# Properties predicted by machine learning for known or invented materials (not calculations)

crystal & space group & functional & result \\
\hline
tetragonal Mg-Al-Rh-W compound MgAl$_{3}$Rh$_{12}$W$_{8}$ & P4/mmm & ML-r2SCAN & Pugh's ratio B/G 1.83 \\
triclinic ZnC$_{4}$O$_{4}$F$_{6}$ & P-1 & ML-HSE06 & refractive index n 1.463 \\
Ti2AuAs3 & P-4m2 & ML-r2SCAN & total DOS at the Fermi energy 0.488 per eV per atom \\
Nb5Ti3 & P4/mmm & ML-r2SCAN & Debye temperature 254 K \\
Cs2W3O10 & C2/c & ML-r2SCAN & vibrational contribution to the free energy at 50 K 65.7 meV per atom \\
tetragonal Sc-Mg-Ti compound Sc$_{4}$MgTi & P4/mmm & ML-r2SCAN & minimum unscreened plasma frequency 1.20 eV \\
MnRuMg & I4mm & ML-r2SCAN & transverse acoustic velocity 3.11 km/s \\
cubic Ru-Pt-Cu-Sn compound RuPtCuSn & F-43m & ML-r2SCAN & optical dielectric constant (real part, 633 nm) -0.4 \\
orthorhombic molybdenum palladium germanide (MoPd$_{4}$Ge) & Pmmm & ML-r2SCAN & imaginary part of the interband dielectric function at 1.5 eV 32.5 \\
monoclinic Gd$_{2}$Ni$_{2}$Ge$_{2}$MoO$_{12}$ & C2/c & ML-r2SCAN & c$_{v}$ at 298 K 0.411 J g⁻¹ K⁻¹ \\
rhombohedral rubidium cobalt fluoride (Rb$_{6}$CoF$_{8}$) & R-3m & ML-r²SCAN+U shifted to the HSE06 gap & refractive index in the long-wavelength limit 1.443 \\
La4ZnGeIn & Cmcm & ML-r2SCAN & cohesive energy 3.87 eV atom⁻¹ \\